Machine-learning estimates, not calculations

zinc-blende GaP [F-43m], (Se_P–Fe_i) defect complex by ML-HSE06 → pair binding energy for (Se_P-Fe_i)^{+2} formed from Se_P^{+1} + Fe_i^{+1} (energy cost of separating the pair) -0.47 eV
diamond-cubic Ge [Fd-3m], Zn on Ge's site next to Zn on Ge's site by ML-predicted HSE06 → pair binding energy for (Zn_Ge-Zn_Ge)^{-1} formed from Zn_Ge^{-2} + Zn_Ge^{-2} + 3 h⁺ (energy cost of separating the pair) -0.11 eV
wurtzite AlN [P63mc], (K_Al–H_i) defect complex by estimated HSE06 (remark: shallow levels aren't counted) → E_CBM - E(+1/+2) 5.49 eV
rutile SnO2, (Cu_i–K_i) defect complex by ML-HSE06 → pair binding energy for Fermi level in the middle of the gap (energy cost of separating the pair) -0.3 eV
wurtzite GaN, diffusion of the Ba_Ga-v_Ga complex, net charge -4 by ML-r²SCAN → migration barrier 2.61 eV
zinc-blende InP, diffusion of the Te_P-v_P complex, doubly positive by ML-predicted r²SCAN → migration barrier 2.59 eV
SiC [F-43m], S migration by the vacancy mechanism, 3C, on Si's site, paired with a vacancy of Si, charge -1 by surrogate HSE06 → migration barrier 4.51 eV
cubic GaAs, (Sn_Ga–Li_i) defect complex by estimated HSE06 → pair binding energy for Fermi level in the middle of the gap (energy cost of separating the pair) -0.32 eV
β-Ga2O3 [C2/m], Cd on Ga's site next to N on O's site by surrogate HSE06 → pair binding energy for neutral pair from neutral constituents (energy cost of separating the pair) 1.14 eV
diamond cubic Si, (Ag_Si–Ge_Si) defect complex by ML-estimated HSE06 → pair binding energy for (Ag_Si-Ge_Si)^{0} formed from Ag_Si^{0} + Ge_Si^{0} (energy cost of separating the pair) 0.11 eV
alpha-quartz SiO2 [P3221], As on O's site next to interstitial Cu by estimated HSE06 (remark: shallow levels aren't counted) → E(+3/+4) - E_VBM 0.12 eV
tetragonal SrTiO3 [I4/mcm], B on Ti's site next to Mg on Sr's site by estimated HSE06 (remark: shallow levels aren't counted) → E(-1/0) - E_VBM 0.62 eV
monoclinic ZrO2 [P21/c], (Ba_Zr–Sr_Zr) defect complex by ML-estimated HSE06 → pair binding energy for Fermi level at the host's own trapped hole's level (energy cost of separating the pair) 0.5 eV
zinc-blende CdTe, migration of the Mo interstitial, singly positive by estimated r²SCAN → migration barrier 0.85 eV
A-La2O3, (Sr_La–Na_i) defect complex by ML-HSE06 → pair binding energy for (Sr_La-Na_i)^{+1} formed from Sr_La^{0} + Na_i^{+1} (energy cost of separating the pair) 0.23 eV
2H-MoS2 [P63/mmc], Li on Mo's site next to a vacancy of S by ML-predicted HSE06 (remark: shallow levels aren't counted) → E(-1/0) - E_VBM 0.3 eV